Surrogate-model predictions

Cl migration by the vacancy mechanism in SiC (space group F-43m) (3C, on Si's site, paired with a vacancy of Si, charge -2) was studied in ML-r2SCAN, where its energy barrier for diffusion (excluding formation) equals 4.26 eV.
Interstitially diffusing Co [+2] in Al2O3 (corundum) was studied in ML-HSE06, where its kinetic barrier to long-range diffusion equals 3.07 eV.
Within estimated r2SCAN, migration of interstitial S in Sc2O3 (space group Ia-3) (bixbyite, charge 0) is found to have a migration barrier of 1.39 eV.
Within ML-estimated r2SCAN, Cr on interstitial sites in the +3 charge state in InP (space group F-43m) (zinc-blende) is found to have a kinetic barrier to long-range diffusion of 1.51 eV.
Within ML-estimated HSE06, the Si interstitial, q = +4 in ZnSe (zinc-blende) is found to have a diffusion barrier of 1.91 eV.
The -1 state of P interstitial in CdTe (space group F-43m) (zinc-blende) was studied in ML-r2SCAN, where its rate-limiting migration barrier equals 0.68 eV.